The (130) surface of orthorhombic BaMg<sub>2</sub>O<sub>3</sub> [Cmc2<sub>1</sub>, orthorhombic] was studied in ML-r2SCAN, where its E<sub>vac</sub> − E<sub>VBM</sub> equals 3.82 eV.